Properties predicted by machine learning for real and hypothetical materials (not calculations)

Within ML-r²SCAN+rVV10, ThNaRbSe3 (space group #63) is found to have a hole mass of 2.0 m_e.

C11H6Br2TeN (space group P-1) was studied in ML-r²SCAN+rVV10, where its hole mass equals 3.1 m_e.

Mn2PbF6 (space group #216) was studied in ML-r²SCAN+U, where its hole mass equals 12 m_e.

Zn21Cd13GeTe36 (space group P-1) was studied in ML-HSE06 with spin-orbit coupling where it matters, averaged at 300 K, over all directions, where its mean hole mass in HSE06 equals 0.6 mₑ.

Within ML-r²SCAN+U, TcCr4Tl3O18F6 (space group #15) is found to have a hole mass of 12 m_e.

Sr2CuGe2O7 (space group P-421m) was studied in ML-r2SCAN meta-GGA, where its hole mass equals 10 m_e.

VGa2AgO6 (space group #15) was studied in ML-r2SCAN meta-GGA, where its hole mass equals 9 m_e.

Within ML-r²SCAN+U, NbLiNa2I6 (space group #146) is found to have a hole mass of 5 m_e.

SbIrBr6 (space group #5) was studied in ML-r²SCAN+U+rVV10, where its hole mass equals 1.9 m_e.

Rb2PdZrS4 (space group P63mc) was studied in ML-r²SCAN+rVV10, where its hole mass equals 2.0 m_e.

VGaCoO4 (space group #74) was studied in ML-r²SCAN+U, where its hole mass equals 3 m_e.

Within ML-r2SCAN meta-GGA, AlY4SbO9 (space group #41) is found to have a hole mass of 5 m_e.

Within ML-r²SCAN+rVV10, ordered Ba1.5Ca1.5BiN (space group #194) is found to have a hole mass of 0.28 m_e.

Within ML-r2SCAN meta-GGA, TlH2PO4 (space group #122) is found to have a hole mass of 2.2 m_e.

Zn2GaO5B (space group #55) was studied in ML-r²SCAN+U, where its hole mass equals 2.6 m_e.

C12H15SCu5 (space group #4) was studied in ML-r²SCAN+rVV10, where its hole mass equals 5 m_e.